Surrogate-model predictions

According to ML-predicted r2SCAN+rVV10, R3c BiFeO3(11-20) on P-4m2 HgCdTe2(100) [zincblende (110)] has a separation work of 0.57 J/m².

According to ML-predicted r2SCAN+rVV10, Pnma SrSnO3(010) on Pnma SrHfO3(010) has a separation work of 3.21 J/m².